# ML estimates for known or invented materials (not first-principles results)

CdRu8 in I4/mmm
functional: ML-r2SCAN meta-GGA
smallest intraband plasma frequency: 3.57 eV

La2MgSn in Amm2
functional: ML-r2SCAN meta-GGA
smallest intraband plasma frequency: 1.61 eV

MnNiScSn2 in I-4m2
functional: ML-r2SCAN meta-GGA
smallest intraband plasma frequency: 2.86 eV

PdRh2Si3 in Pnma
functional: ML-r2SCAN meta-GGA
smallest intraband plasma frequency: 2.28 eV

B4CoHf in Cmmm
functional: ML-r2SCAN meta-GGA
smallest intraband plasma frequency: 2.77 eV

B4Os4Zr in P42/n
functional: ML-r2SCAN meta-GGA
smallest intraband plasma frequency: 1.59 eV

Si8Sn2Mo3N3 in P-3m1
functional: ML-r2SCAN meta-GGA
smallest intraband plasma frequency: 0.65 eV

Y3Mg5Al3Au4 in P4/m
functional: ML-r2SCAN meta-GGA
smallest intraband plasma frequency: 3.14 eV

CoNi4W2 in C2/m
functional: ML-r2SCAN meta-GGA
smallest intraband plasma frequency: 2.37 eV

Ga2Ir2NiRhTi2 in P4/mmm
functional: ML-r2SCAN meta-GGA
smallest intraband plasma frequency: 2.58 eV

AcAsNb14Sn3W in R3m
functional: ML-r2SCAN meta-GGA
smallest intraband plasma frequency: 2.22 eV

Mn6P9Sn2SrV2 in C2/m
functional: ML-r2SCAN meta-GGA
smallest intraband plasma frequency: 1.02 eV